A fitted model's guesses for real and hypothetical materials (not first-principles results)

Within ML-r²SCAN, S3Tm2 [P-62m] is found to have a rigidity modulus of 39.3 GPa. A nickel dopant on a magnesium site (Ni_Mg) in GeMg2O4 [Imma] (at the defect's most favorable μ limit) was studied in ML-r2SCAN with HSE06 band edges (remark: further charges may be stable), where its defect formation energy with EF halfway between the VBM and CBM equals -0.04 eV. MoNi4 on Si(111), with segregated S was studied in ML-r²SCAN, where its specific interface energy γi equals -0.77 J m-2. Within ML-r²SCAN, AgIrTa2Ti8 [C2/m] is found to have a bare plasma frequency ωpl of 2.53 eV. β-Al0.75Ga1.25O3/β-Al1.25Ga0.75O3 on β-Al1.5In0.5O3(−201) was studied in an ML model of a dielectric-dependent hybrid with spin–orbit coupling (remark: this method failed a lab check), where its VBM of β-Al0.75Ga1.25O3 relative to β-Al1.25Ga0.75O3 equals 0.17 eV. Within ML-r²SCAN, LaLu3S6 [P21/m] is found to have a static relative permittivity of 15.6. MgBe2N2(10-11) [P-3m1] deposited on BaSnO3(100) [Pm-3m], lattice match 2 was studied in ML-r2SCAN+rVV10 (remark: this method failed a lab check), where its work of separation equals 1.99 J m-2. Within ML-PBEsol, the Hf5LaPb (001) surface [P4/nmm] is found to have a surface energy of 0.60 J m-2. the Pt host with Tc solute at T = 500 K was studied in ML-r²SCAN, where its ΔG_seg at grain boundaries equals 0.01 eV. Si0.0625Ge0.9375/Ge on GaAs0.6P0.4(110) was studied in ML-HSE06 with spin–orbit coupling (remark: this method failed a lab check), where its VBM of Si0.0625Ge0.9375 relative to Ge equals -0.07 eV. non-crystalline Hf0.35Al0.29Zr0.19Si0.17O1.349N0.337 was studied in ML-r2SCAN+rVV10 (remark: a learned potential made the glass), where its formation energy relative to the pure elements equals -3.00 eV per atom. Interstitial H in AlAsO4 [P-1] was studied in ML-r2SCAN with HSE06 band edges (remark: further charges may be stable), where its ε(+1/0) − Ev equals 3.93 eV. SrTiO3(100) [Pm-3m] with a RuAs2(010) [Pnnm] overlayer was studied in ML-r2SCAN+rVV10 with HSE06 band edges, where its VBM of RuAs2 relative to SrTiO3 equals 1.50 eV. Within ML-r2SCAN+rVV10, 1L-WS2 supported on HfTe2 is found to have a work of separation without relaxation of 0.26 J m-2. BiSe2(100) [C2/m] with a LaAlO3(0001) [R-3c] overlayer was studied in ML-r2SCAN+rVV10 with HSE06 band edges, where its VBM of LaAlO3 relative to BiSe2 equals -2.46 eV. Fddd TiGe2(010) on P63/mmc GaS(0001) was studied in ML-r2SCAN+rVV10 (remark: this method failed a lab check), where its work of separation equals 0.27 J m-2.